ML-r2SCAN with hybrid band edges gives amorphous Si0.9Y0.1O1.95 on GaP (remark: a learned potential made the glass; this method failed a lab check) an electron barrier of 3.15 eV.
ML-r2SCAN predicts that V4Ru5Ge [P4/mmm, no. 123] has a plasma frequency of 3.85 eV.
ML-r2SCAN on a learned potential's paths predicts that nitrogen diffusion via vacancies in HgZn(SCN)4 [I-4, no. 82] (ion charge: -3, path: the easiest) has a migration barrier of 0.78 eV.
ML-r2SCAN+rVV10 predicts that Cmcm CaAg(010) on Fm-3m NaCl(100) (remark: this method failed a lab check) has a work of separation of 0.32 J/m².
an ML model of the study of adsorption in HSE06+D4 (starting from r2SCAN's structures) gives the (121) PbMg38O39 surface [I4/m, no. 87] an adsorption energy of OH by HSE06+D4 of 0.41 eV.
ML-r2SCAN+rVV10 with HSE06 band edges predicts that the BaZrO3 (100)/La2SiO5 (010) interface has a valence offset (film less substrate) of 0.34 eV.
ML-r2SCAN gives Be2Sn2AsP3 [C2] a mean lattice thermal conductivity with one isotope of each element at 300 K by the Boltzmann equation in r2SCAN of 31.0 W/(m K).
ML-r2SCANh predicts that Nb2WO8 [Pmmn, no. 59] has a formation energy of -2.68 eV per atom.